Estimates, from a fitted model

Columns: ML-estimated hardness [GPa]; ML-estimated bulk modulus [GPa]; ML-estimated formation enthalpy [eV/atom]
Ga0.85Al0.15Te = 0.70 30 -0.54
Sn0.9Mg0.1 = 0.9 47 -0.10
SnPd2 = 3.0 140 -0.60
Ru7Si3 = 9 260 -0.37
TbEu2AgGe2 = 3.0 54 -0.76
HfTaTiWZr = 4.5 140 -0.10
ScO6 = 2.6 20 -1.09
EuAl6 = 3.7 62 -0.25
V0.1Nb0.9N0.98 = 21 300 -1.16
Zr3Si = 10 110 -0.63
SrMg3Ti4O12 = 10 180 -3.30
Ti4Mo = 3.7 120 -0.05
Al3As2AgS2 = 3.4 70 -0.75
Si4Rh2W = 10 210 -0.49
BaSmCuSe3 = 2.2 48 -1.79
hexagonal CdAlYb (P-62m) = 3.6 60 -0.39